Estimated by a model fitted to DFT

| compound | theory | remark | work of separation [J m-2] |
|---|---|---|---|
| Im-3m Ta(110) on R-3 Pd20Te7(11-20) | estimated r2SCAN+rVV10 | - | 4.13 |
| F-43m AlSb(110) on R-3m RbTbS2(10-14) | estimated r2SCAN+rVV10 | - | 0.5 |
| CeO2(110)/In6S7(101) stack | estimated r2SCAN+rVV10 | - | 0.64 |
| BaBr2(001)/SbI3(01-12) stack | estimated r2SCAN+rVV10 | - | 0.25 |
| LaRu2(100)/CaMoO4(001) stack | estimated r2SCAN+rVV10 | this method failed a lab check: work of separation | 1.56 |
| Pm-3m SrHg(110) on R-3m BaSiF6(11-20) | estimated r2SCAN+rVV10 | this method failed a lab check: work of separation | 0.56 |
| Ti5Si3(10-10)/WO3(001) stack | estimated r2SCAN+rVV10 | this method failed a lab check: work of separation | 2.61 |
| Ni(001) deposited on Si-terminated Ti3SiC2(0001) (312 MAX structure) | estimated r2SCAN+rVV10 | this method has passed no lab check, and failed one on pairs that react | 5.14 |
| YIr2(111)/Cu3Au(100) stack | estimated r2SCAN+rVV10 | - | 3.38 |
| PbCl2(001)/hexagonal CdSe(0001)A stack | estimated r2SCAN+rVV10 | - | 0.65 |
| Pt2Si(112)/ZrGe2(021) stack | estimated r2SCAN+rVV10 | - | 2.34 |
| P-62m Yb3Si5(10-11) on Pm-3n Mo3Ga(110) | estimated r2SCAN+rVV10 | - | 3.77 |
| Cs(110)/HfSiS(001) stack | estimated r2SCAN+rVV10 | - | 0.59 |
| Ti6Ge5(110)/CoSn(20-21) stack | estimated r2SCAN+rVV10 | - | 3.58 |
| MgTi2O5(110)/Rb2SnCl6(100) stack | estimated r2SCAN+rVV10 | - | 0.28 |
| Sr3BiN(100)/GeAsSe(001) stack | estimated r2SCAN+rVV10 | - | 1.11 |
| Zn(0001) deposited on SiO2(101) (α-cristobalite structure) | estimated r2SCAN+rVV10 | this method failed a lab check: a work of adhesion's change between two substrates | 0.24 |
| Mg(0001) deposited on V-terminated V2AlC(0001) (211 MAX structure) | estimated r2SCAN+rVV10 | this method has passed no lab check, and failed one on pairs that react | 2.74 |